According to ML-r2SCAN, rhombohedral Mg3Ta4Ru27W2 (R3) has a crystal binding energy relative to isolated atoms of 6.23 eV atom⁻¹. According to ML-r2SCAN, Sr3Ce14ZnIn2 (P-3m1) has a crystal binding energy relative to isolated atoms of 3.49 eV atom⁻¹. According to ML-r2SCAN, MnCoNi2Be2 (P4mm) has a crystal binding energy relative to isolated atoms of 4.43 eV atom⁻¹. According to ML-r2SCAN+rVV10, monoclinic SbS2 (C2/m) has a crystal binding energy relative to isolated atoms of 3.23 eV atom⁻¹.